ML-HSE06 gives Si₀.₆₆Al₀.₂₆La₀.₀₈O₁.₅₄₄N₀.₁₉₁ glass (remark: a learned potential made the glass) an estimated bandgap energy with band tails included of 4.88 eV.
an ML model of a dielectric-dependent hybrid with spin–orbit coupling gives the BiGa₀.₇₅Sc₀.₂₅O₃–AgTa₀.₅Nb₀.₅O₃ heterointerface (substrate: LaInO₃(001)) (remark: this method failed a lab check) a conduction band discontinuity ΔEc (positive if higher in AgTa₀.₅Nb₀.₅O₃) of -0.47 eV.
ML-r2SCAN+rVV10 with HSE06 band edges predicts that Pm-3m Fe4N(111) on Ibam SiS2(110), fit 3 (remark: this method failed a lab check) has a Schottky barrier to the conduction band of 1.32 eV.
ML-r2SCAN+U gives monoclinic AgLi₂F₅ (space group No. 15) an estimated band-gap energy of 1.02 eV.
ML-r²SCAN predicts that tetragonal Pt₁₂HfMn₃ (space group No. 123) has an estimated band-gap energy of 0.00 eV.
ML-HSE06 with spin–orbit coupling gives the In₀.₃₇₅Al₀.₆₂₅As₀.₂₅P₀.₇₅–Al₀.₂₅Ga₀.₇₅As₀.₁₈₇₅P₀.₅₆₂₅Sb₀.₂₅ heterointerface (substrate: GaAs₀.₃₇₅P₀.₆₂₅(001)) (remark: this method failed a lab check) a valence band discontinuity ΔEv (positive if higher in In₀.₃₇₅Al₀.₆₂₅As₀.₂₅P₀.₇₅) of -0.69 eV.
ML-r²SCAN gives tetragonal CuYNaTe₄N₂O₁₆ (space group No. 133) a B0 of 56 GPa.
ML-r2SCAN+rVV10 with HSE06 band edges gives Cmcm HfGe2(010) on Pmna PdP2O6(210) (remark: this method failed a lab check) a Schottky barrier to the conduction band of 2.43 eV.
ML-r²SCAN predicts that cubic AsMn₄Te₈ (space group No. 216) (remark: without LO-TO splitting) has a highest phonon wavenumber at q = 0 (without LO–TO splitting) of 213 cm-1.
ML-r2SCAN+rVV10 with HSE06 band edges gives vacancy-ordered double perovskite Cs₂ZrCl₆(111) on top of cubic BaSnO₃(110) a valence band discontinuity ΔEv (positive if higher in Cs₂ZrCl₆) of -0.71 eV.
ML-r2SCAN+rVV10 with HSE06 band edges gives cubic CdS(111)A on top of α-CdP₂(010) a valence band discontinuity ΔEv (positive if higher in CdS) of -1.06 eV.
ML-r²SCAN predicts that the (10-12) surface of SrBeO2 (space group P-6) has a surface energy per unit area of 0.98 J m⁻².
ML-r²SCAN predicts that tetragonal Au₄Cu₃Ni₂ (space group No. 139) has a B0 of 168 GPa.
ML-r²SCAN gives rhombohedral ReGd₃O₇ (space group No. 146) an estimated band-gap energy of 0.52 eV.
ML-HSE06 predicts that B substituting for N in rhombohedral Al₃O₃N (space group No. 166) (remark: further charges may be stable) has a (0/-1) acceptor level above the valence band of 3.92 eV.
ML-r2SCAN+rVV10 with HSE06 band edges gives cubic GaAs(111)B on top of stannite Cu₂CdGeTe₄(110), coincidence cell 2 a valence band discontinuity ΔEv (positive if higher in GaAs) of 0.14 eV.
ML-r2SCAN+rVV10 with HSE06 band edges predicts that monoclinic MgV₂O₆(101̄) on top of cubic SnF₃(100) has a valence band discontinuity ΔEv (positive if higher in MgV₂O₆) of -0.74 eV.
ML-r²SCAN gives monoclinic Sn₂CuRhLa (space group No. 11) a free-carrier plasma frequency of 4.33 eV.
ML-r2SCAN+rVV10 predicts that amorphous As12Se61Bi27 (remark: a learned potential made the glass) has a Young's modulus of elasticity of 20.2 GPa.
ML-r²SCAN gives monoclinic Zn₃BeCa₂P₄ (space group No. 12) a valence-band hole effective mass of 0.41 m₀.
ML-r²SCAN gives amorphous SiO₂/HfO₂ with a mixed-oxide dipole layer (50% C, 50% Th) (remark: a learned potential made the glass; this method failed a lab check; the HfO2 is largely crystalline) a change in threshold voltage of -0.493 V.
ML-r2SCAN on a learned potential's paths gives Ni vacancy diffusion in tetragonal Ga₂Ni₃O₆ (space group No. 139) (ion charge: 2, path: the easiest) a barrier height for migration of 0.99 eV.
an ML model of a dielectric-dependent hybrid with spin–orbit coupling gives the LaAl₀.₂₅Sc₀.₇₅O₃–SrZr₀.₅Hf₀.₅O₃ heterointerface (substrate: Sr₀.₅Pb₀.₅Zr₀.₂₅Hf₀.₇₅O₃(001)) (remark: this method failed a lab check) a valence band discontinuity ΔEv (positive if higher in LaAl₀.₂₅Sc₀.₇₅O₃) of 0.56 eV.
ML-r2SCAN+rVV10 predicts that orthorhombic DyCs₂Br₅ (space group No. 62) has an effective mass of electrons of 1.98 m₀.